Values estimated by a neural network for real and hypothetical materials (not calculations).

[ML-r²SCAN+rVV10] Ba₂SnTe₂F₂ (space group P-4m2): cohesive energy including spin-orbit coupling = 4.5 eV per atom
[ML-r²SCAN+rVV10] Sr₃HoMg₂Ru₂ (space group P-42m): wavelength of the reflectance dip = 466 nm